ML estimates for materials that may not exist (not calculations).

Within ML-r2SCAN meta-GGA, rhombohedral Sc6WO12 (R-3, #148) is found to have an average linear thermal expansion coefficient at room temperature of 7.2 ppm/K. tetragonal Cs2CuAuH6 (I4/mmm, #139) was studied in ML-r2SCAN+rVV10, quasi-harmonic to first order, where its average linear CTE at room temperature (r2SCAN) equals 28.5 ppm/K. hexagonal CaCu2Ge (P63/mmc, #194) was studied in ML-r2SCAN, quasi-harmonic to first order, where its average linear CTE at room temperature (r2SCAN) equals 16.9 ppm/K. Within ML-r2SCAN, quasi-harmonic to first order, tetragonal lithium metaaluminate (I-42d, #122) is found to have an average linear CTE at room temperature (r2SCAN) of 8.7 ppm/K. cubic Mg2RuH6 (Fm-3m, #225) was studied in ML-r2SCAN, quasi-harmonic to first order, where its average linear CTE at room temperature (r2SCAN) equals 21.7 ppm/K. rhombohedral Ir3Co3Al2 (R3m, #160) was studied in ML-r2SCAN meta-GGA, where its average linear thermal expansion coefficient at room temperature equals 8.1 ppm/K. Within ML-r2SCAN, quasi-harmonic to first order, Zr2In4C5 (R-3m) is found to have an average linear CTE at room temperature (r2SCAN) of 8.6 ppm/K. monoclinic LiBe2BO4 (P21, #4) was studied in ML-r2SCAN, quasi-harmonic to first order, where its average linear CTE at room temperature (r2SCAN) equals 6.6 ppm/K. hexagonal Sc3TaNO2 (P63/mmc, #194) was studied in ML-r2SCAN, quasi-harmonic to first order, where its average linear CTE at room temperature (r2SCAN) equals 7.7 ppm/K. monoclinic GaSc2V3O12 (C2, #5) was studied in ML-r2SCAN, quasi-harmonic to first order, where its average linear CTE at room temperature (r2SCAN) equals 5.5 ppm/K. Within ML-r2SCAN meta-GGA, monoclinic ZrCoRuSn (Cm, #8) is found to have an average linear thermal expansion coefficient at room temperature of 8.8 ppm/K. orthorhombic KEr2LuW2O12 (Pmma, #51) was studied in ML-r2SCAN, quasi-harmonic to first order, where its average linear CTE at room temperature (r2SCAN) equals 8.1 ppm/K. In16Te7WO48 (P3121) was studied in ML-r2SCAN, quasi-harmonic to first order, where its average linear CTE at room temperature (r2SCAN) equals 5.2 ppm/K. orthorhombic MoCrRuPt (Pmmm, #47) was studied in ML-r2SCAN meta-GGA, where its average linear thermal expansion coefficient at room temperature equals 8.5 ppm/K. LaY6Hg3TeO3 (P4/mmm) was studied in ML-r2SCAN, quasi-harmonic to first order, where its average linear CTE at room temperature (r2SCAN) equals 11.9 ppm/K. tetragonal VCo4Ga5 (P4/mmm, #123) was studied in ML-r2SCAN, quasi-harmonic to first order, where its average linear CTE at room temperature (r2SCAN) equals 12.4 ppm/K. Within ML-r2SCAN meta-GGA, orthorhombic CeGdSiO5 (Cmcm, #63) is found to have an average linear thermal expansion coefficient at room temperature of 7.1 ppm/K. orthorhombic vanadium monocarbide (Cmcm, #63) was studied in ML-r2SCAN, quasi-harmonic to first order, where its average linear CTE at room temperature (r2SCAN) equals 6.6 ppm/K. Within ML-r2SCAN+rVV10, orthorhombic Sc6AgZn5 (Cmmm, #65) is found to have an average linear thermal expansion coefficient at room temperature of 12.3 ppm/K. monoclinic Li2NiHfO4 (P2/m, #10) was studied in ML-r2SCAN+U, where its average linear thermal expansion coefficient at room temperature equals 17.1 ppm/K. rhombohedral Tb2MoRu3 (R-3m, #166) was studied in ML-r2SCAN meta-GGA, where its average linear thermal expansion coefficient at room temperature equals 7.6 ppm/K. Within ML-r2SCAN, quasi-harmonic to first order, HfTi7Ni8Te8O48 (R3) is found to have an average linear CTE at room temperature (r2SCAN) of 5.9 ppm/K. Within ML-r2SCAN meta-GGA, trigonal Ti2Te (P-3m1, #164) is found to have an average linear thermal expansion coefficient at room temperature of 11.4 ppm/K. monoclinic C13H10I2N2O (C2/c, #15) was studied in ML-r2SCAN+rVV10, quasi-harmonic to first order, where its average linear CTE at room temperature (r2SCAN) equals 20.9 ppm/K.